- nickel monoaluminide (110) coating on lanthanum oxychloride (001) (matlockite type): ML-r2SCAN+rVV10 (remark: this method failed a lab check) interfacial cleavage energy 0.26 J/m2
- thallium(0001) coating on B-terminated rhenium diboride (0001) (rhenium diboride type): ML-r2SCAN+rVV10 (remark: this method failed a lab check) interfacial cleavage energy 1.01 J/m2
- aluminum(001) coating on TaN-terminated ditantalum nitride (10−11) (ε-Fe2N type): ML-r2SCAN+rVV10 (remark: this method failed a lab check) interfacial cleavage energy 2.43 J/m2
- tantalum(110) coating on niobium monoboride (010) (CrB type): ML-r2SCAN+rVV10 (remark: this method failed a lab check) interfacial cleavage energy 4.81 J/m2
- cadmium(0001) coating on beryllium oxide (11−20) (wurtzite type): ML-r2SCAN+rVV10 (remark: this method failed a lab check) interfacial cleavage energy 0.39 J/m2
- CuAu(101) coating on zinc fluoride (100) (rutile type): ML-r2SCAN+rVV10 (remark: this method failed a lab check) interfacial cleavage energy 0.51 J/m2
- Re(0001) on Ta2Si(101) (CuAl2 structure): ML-r2SCAN+rVV10 (remark: this method failed a lab check) interfacial cleavage energy 5.00 J/m2
- titanium(0001) coating on TiO2-terminated strontium titanate (001) (cubic perovskite type): ML-r2SCAN+rVV10 (remark: this method failed a lab check) interfacial cleavage energy 3.22 J/m2